## tetragonal HoCu2Ge2 in I4/mmm
ML-r2SCAN meta-GGA results
average sound velocity: 2.9 km s⁻¹

## tetragonal Y2FeNi3Pd in I4mm
ML-r2SCAN meta-GGA results
heat of formation with spin-orbit effects included: -0.4 eV atom⁻¹

## monoclinic TlTaPbO5 in C2/c
ML-r2SCAN shifted to the HSE06 gap results
direct optical absorption onset E_onset at 10 μm⁻¹: 3.5 eV

## tetragonal LaBa6In in I4/mmm
ML-r2SCAN meta-GGA results
interband ε2 at 0.75 eV: 38